| formula | symmetry | theory | result |
|---|---|---|---|
| Zr$_{5}$Cu$_{2}$Sc | I4/mmm, #139 | ML-r²SCAN | volume 19.9 Å³ per atom |
| SnCr$_{8}$Ge$_{2}$AsC$_{4}$ | P$\bar{6}$m2, #187 | ML-r²SCAN | reflectance (650 nm) 53.2 % |
| WTe$_{6}$Al$_{5}$ | Cmmm, #65 | ML-r²SCAN | magnetic moment 0.000 μB per atom |
| V3H2I5 | Immm | ML-r2SCAN+U | Poisson ratio 0.259 |